Approximate values: calculated results with some random noise added.

The approximate r2SCAN+rVV10 with HSE06 band edges n-type Schottky barrier height for the Re(0001)/single-layer GeS junction (remark: the sheet didn't stay whole; this method failed a lab check: a barrier's change between two contacts, against spectra) is about 0.9 eV.
For a system consisting of HfMo2 on GaN(0001) (remark: this method failed its lab check), the approximate r2SCAN with HSE06 band edges n-type Schottky barrier height is 2.3 eV.
With exchange and correlation described by approximate r2SCAN+rVV10 with HSE06 band edges, the n-type Schottky barrier height for cubic Ta(110)/orthorhombic GeS(100) (remark: this method failed a lab check: a barrier's change between two metals on one substrate) is about 2.2 eV.
Applied to monolayer PbI2 on Pt(100) (remark: the sheet didn't stay whole; this method failed a lab check: a barrier's change between two contacts, against spectra), approximate r2SCAN+rVV10 with HSE06 band edges gives the n-type Schottky barrier height as about 1.02 eV.
What does approximate r2SCAN with HSE06 band edges give for the n-type Schottky barrier height of the ZrNi2Si2/6H-SiC(000-1) interface (remark: this method failed its lab check)? about 2.1 eV.
Estimated n-type Schottky barrier height for the Cr/AlP(110) interface (remark: this method failed a lab check: a barrier's change between two contacts on one III–V crystal; this method failed a lab check: a barrier's change between two nitrides or other such compounds on Si or Ge) (approximate r2SCAN with HSE06 band edges): about -0.04 eV.
The value we adopt for the approximate r2SCAN with HSE06 band edges n-type Schottky barrier height of the PdSn3/β-Ga2O3(100) interface (remark: this method failed its lab check) is 0.4 eV.
Evaluating the n-type Schottky barrier height for the WSi2/Ge(001) interface with approximate r2SCAN with HSE06 band edges gives 0.92 eV.
Property: n-type Schottky barrier height; system: the LaRh3/Si(001) interface (remark: this method failed its lab check); approximate r2SCAN with HSE06 band edges value: about 0.53 eV.
Approximate r2SCAN+rVV10 with HSE06 band edges | tetragonal TaO2(100)/tetragonal Cu2CdGeSe4(103) (remark: this method failed a lab check: a barrier's change between two metals on one substrate) | n-type Schottky barrier height | about 0.1 eV
According to approximate r2SCAN+rVV10 with HSE06 band edges, the n-type Schottky barrier height for the Al(111)/single-layer SnO junction (remark: this method failed a lab check: a barrier's change between two contacts, against spectra) equals 1.8 eV.
Within the approximate r2SCAN with HSE06 band edges approximation, the n-type Schottky barrier height for Zr on GaN(0001) (remark: this method failed its lab check) takes the value 2.5 eV.
